# Output of a DFT surrogate for known or invented materials

At the ML-r²SCAN with HSE06's shift level, a-Si₀.₈₃Sr₀.₁₇O₀.₃₆N₀.₉₈ (remark: a learned potential made the glass; this method failed a lab check) shows an estimated Tauc gap of 4.61 eV. At the ML-r²SCAN+rVV10 level, a-SnO₂-In₂O₃-ZnO-SiO₂ (molar ratio 72.3:13:7.9:6.8) (remark: a learned potential made the glass) shows a Young's modulus of 118 GPa. At the ML-r2SCAN meta-GGA level, a (110)-oriented intermetallic FeMgAl₂ surface in P4/mmm shows a work function of 4.07 eV. According to ML-HSE06 hybrid DFT, RhPS in P21/c has an estimated band gap of 1.63 eV. According to ML-r2SCAN meta-GGA, a neutral N vacancy in Ti8Mo7WN16 in Cccm (N-rich) has a formation energy of 0.59 eV. At the ML-r2SCAN meta-GGA level, Ga₃SiAsO₉ in P2₁ shows an electronic permittivity by r2SCAN of 3.53. According to ML-r2SCAN meta-GGA, CsNaSn in P-3m1 has a shear modulus of 5.0 GPa. According to ML-r²SCAN+rVV10 with HSE06 band edges, monolayer BiOI on TiTe2 (remark: this method failed a lab check) has an electron barrier of 0.18 eV. At the ML-r2SCAN meta-GGA level, a (102)-oriented ordered Mg₀.₂₅Cd₀.₇₅Te surface in I4̄2m (from the bulk band edges) shows an ionization energy of 5.71 eV. According to ML-r²SCAN with hybrid band edges, a-Si₀.₇Dy₀.₃O₁.₃₅N₀.₃₄/GaN (remark: a learned potential made the glass; this method failed a lab check; 4f levels left out) has an electron barrier of 2.85 eV. According to ML-r2SCAN meta-GGA, a (100)-oriented lead titanium oxide surface in Pm3̄m has an ionization energy of 5.52 eV. According to ML-r2SCAN meta-GGA, amorphous Nb₅₇Ca₃₉Y₄ alloy (remark: a learned potential made the glass) has a formation energy of 0.31 eV/atom.